formula & symmetry & theory & result \\
\hline
RbKSn2O3 & P213 & ML-r2SCAN+rVV10 & longitudinal sound speed 3.43 km/s \\
Mg2YAgS4 & P2/m & ML-r²SCAN & reflectance below the gap 0.177 \\
monoclinic NaSr$_2$LaS$_4$ & P2/m & ML-r2SCAN+rVV10 shifted to the HSE06 gap & onset of direct absorption at 10 per μm 3.87 eV \\
orthorhombic NaCdAuTe$_2$ & Pccm & ML-r2SCAN+rVV10 & vibrational free energy (50 K) 14.9 meV/atom \\
AgLi2AsS4 & I-42m & ML-r²SCAN & elastic constant (C11) 64 GPa \\
tetragonal Ca$_{13}$Co$_3$Sn$_2$Pd$_3$ & P4/nmm & ML-r²SCAN & Young's modulus 53 GPa \\
rhombohedral Mg$_2$Rh$_3$Ga$_2$ & R3m & ML-r²SCAN & reflectance (450 nm) 52.3 % \\
monoclinic LaAlS$_3$ & P2$_1$/m & ML-r2SCAN shifted to the HSE06 gap & refractive index at long wavelengths 2.39 \\
Y3Mg3RhFeSn & P-6 & ML-r²SCAN & highest plasma frequency 2.92 eV \\
triclinic Cu$_2$Ti$_3$P$_6$O$_{24}$Te & P1 & ML-r2SCAN+U & log moment slope with log volume 0.02 \\
monoclinic cesium uranyl tetrachloride (Cs$_2$UO$_2$Cl$_4$) & P2$_1$/c & ML-r2SCAN+rVV10 & elastic constant (C11) 24 GPa \\
trigonal Li$_3$NaBe$_2$F$_8$ & P$\bar{3}$m1 & ML-r²SCAN & hole mass (along c) 9.7 m_e \\
orthorhombic Rh$_3$Al & Pnma & ML-r²SCAN & interband ε2 (1.5 eV) 46.2 \\
Sr5NiFe6 & Cmc21 & ML-r²SCAN & cohesive energy 3.20 eV/atom \\
monoclinic AuGaS$_2$ & Pc & ML-r²SCAN & electron mass (along c) 0.37 m_e \\
ScF$_3$(110) with a Si$_3$Ge(112) [diamond structure (110)] overlayer & - & ML-r2SCAN+rVV10 with HSE06 band edges & conduction offset (film less substrate) -1.51 eV \\